AlCdIn2GaGeO9 (space group Pna21) / ML-DFT-r2SCAN (remark: without LO-TO splitting) / top zone-centre optical mode 859 cm^-1
La$_3$YCr$_4$O$_{16}$ (space group P$\bar{1}$, triclinic) / ML-r2SCANh / static dielectric constant κ 15.3
Ti$_3$GaN$_2$ (space group P6$_3$/mmc, hexagonal), one gallium and one titanium atom with their lattice sites swapped, charge: 0 / ML-DFT-r2SCAN / formation energy of a close antisite pair 3.51 eV
GeMo$_6$Te$_8$ (space group R$\bar{3}$m, rhombohedral) / ML-DFT-r2SCAN / free-carrier plasma frequency 1.22 eV
Cs$_2$Se$_3$(010) on a monoclinic Ga$_2$O$_3$(100) substrate / ML-r2SCAN+rVV10 (remark: this method failed a lab check) / interfacial work of separation 0.45 J/m²
manganese (space group I$\bar{4}$3m, cubic), Pt at infinite dilution / ML-DFT-r2SCAN / heat of solution with respect to the pure elemental solute -1.38 eV
film of Cd(0001) on Sn-terminated CaSnO$_3$(010) / ML-r2SCAN+rVV10 (remark: this method failed a lab check) / interfacial work of separation 0.98 J/m²
a-S$_{0.64}$Sb$_{0.17}$As$_{0.12}$Te$_{0.07}$ / ML-r2SCAN+D3 (remark: a learned potential made the glass) / predicted bandgap without tail states 1.60 eV
W$_{24}$Ir$_7$Ge(331) slab (space group Fm$\bar{3}$m, cubic) / ML-DFT-r2SCAN / surface formation energy 3.35 J/m²
LiCs2Al3F12 (space group P21/c), (001) surface / ML-r2SCAN+rVV10 / surface formation energy 0.40 J/m²
HgMnO3 (space group P21/c) / ML-DFT-r2SCAN / rigidity modulus 45.6 GPa
GeCSO (space group Cm, monoclinic) / ML-r2SCAN+rVV10 / effective mass (holes) 1.06 m_e
amorphous silicon magnesium oxynitride (Mg/(Si+Mg) = 0.28, N/(N+O) = 0.19) / an ML model of a learned potential / mass per unit volume 2.58 g/cc
a-Hf$_{0.5}$Zr$_{0.2}$Al$_{0.19}$Si$_{0.11}$O$_{1.9}$ / ML-r2SCAN with HSE06's shift (remark: a learned potential made the glass; this method failed a lab check) / predicted Tauc gap energy E$_T$ 5.47 eV
V3Fe3BiAs2 (space group Fmm2) / ML-DFT-r2SCAN (remark: without LO-TO splitting) / top zone-centre optical mode 310 cm^-1
Hf$_2$(BO$_4$)(SbO$_4$) (space group P4$_2$/m, tetragonal) / ML-DFT-HSE06 / predicted E$_g$ 4.74 eV